Estimated by a model fitted to DFT

With ML-estimated HSE06, we obtain for the B_Si-Mg_Si pair in 4H-SiC (remark: shallow levels aren't counted) a 0/-1 ionization level above the VBM of 0.7 eV.
Calculations on C on N's site next to interstitial Mn in wurtzite AlN with surrogate HSE06 yield a binding energy, neutral complex from neutral partners of 3.09 eV.
Calculations on Be on Ga's site next to interstitial Fe in beta-Ga2O3 with ML-estimated HSE06 yield a charge-conserving binding energy for Be_Ga(0) + Fe_i(+2) → Be_Ga–Fe_i(+2) of 0.94 eV.
With ML-predicted HSE06, we obtain for interstitial Na next to the W_In substitutional defect in bixbyite In2O3 in Ia-3 a binding energy, neutral complex from neutral partners of -0.61 eV.
Calculations on the S_P-Be_i complex in zinc-blende InP with estimated HSE06 yield an equilibrium binding energy at mid-gap of -0.9 eV.
With ML-predicted HSE06, we obtain for sulfur on the oxygen site paired with an oxygen atom at an interstitial site in monoclinic ZrO2 an association energy for S_O(0) + O_i(0) → S_O–O_i(0) of 1.53 eV.
With estimated r2SCAN, we obtain for interstitial As diffusion in ZnO in P63mc (wurtzite, charge +5) a kinetic barrier to long-range diffusion of 2 eV.
With estimated HSE06, we obtain for a complex of a Hf atom occupying a Si site and N at an O site in orthorhombic Si2N2O (remark: shallow levels aren't counted) a E_C − ε(+3/+2) of 6.35 eV.
Calculations on a nearest-neighbor pair of a cobalt interstitial and tellurium in place of one silicon atom in diamond cubic Si in Fd-3m with ML-estimated HSE06 yield a binding energy (positive if they attract) (Te_Si(+1) + Co_i(+1) → Te_Si–Co_i(+2)) of -0.22 eV.
With ML-predicted HSE06, we obtain for Sn replacing a Hf atom paired with a Ni interstitial in baddeleyite-type HfO2 a charge-conserving binding energy for Sn_Hf(0) + Ni_i(+1) → Sn_Hf–Ni_i(+1) of 0.2 eV.
With estimated r2SCAN, we obtain for Zr migration by the interstitial mechanism in Cu2O in Pn-3m (cuprite, charge +2) a hopping barrier for long-range diffusion of 0.69 eV.
Calculations on W migration by the interstitial mechanism in Y2O3 in Ia-3 (bixbyite, charge 0) with surrogate r2SCAN yield a hopping barrier for long-range diffusion of 1.85 eV.
With estimated HSE06, we obtain for P substituting for Sb beside F on the Sb site in GaSb-I (remark: shallow levels aren't counted) a ε(+2/0) measured down from the conduction band edge of 0.52 eV.
With ML-HSE06, we obtain for Ca replacing a B atom paired with a Ga_N substitution in h-BN in P63/mmc a Fermi-level-dependent binding energy at the valence band's top of 4.26 eV.
Calculations on lanthanum replacing a tin atom next to a Sb_Sn substitution in rutile SnO2 in P42/mnm with ML-HSE06 yield a binding energy (positive if they attract) (Fermi level at mid-gap) of 0.56 eV.
With ML-estimated HSE06, we obtain for a nearest-neighbor pair of a K interstitial and a missing O atom in ceria (CeO2) in Fm-3m a neutral complex dissociation energy of -0.4 eV.